Neural-network predictions for real and hypothetical materials (not simulated directly).

Task: estimate the ML-r2SCAN+rVV10 result for MgSiAs2 (P3m1).
Answer: highest plasma frequency 1.53 eV